bilayer CuBiP2Se6 (group 148) | ML-r2SCAN+rVV10 (remark: this method failed a lab check) | W_sep: 0.271 J/m^2
bilayer NiSiS | ML-r2SCAN+rVV10 (remark: this method failed a lab check) | W_sep: 0.427 J/m^2
bilayer TaTeS | ML-r2SCAN+rVV10 (remark: this method failed a lab check) | W_sep: 0.362 J/m^2
bilayer CoPtTe4 | ML-r2SCAN+rVV10 (remark: this method failed a lab check) | W_sep: 0.720 J/m^2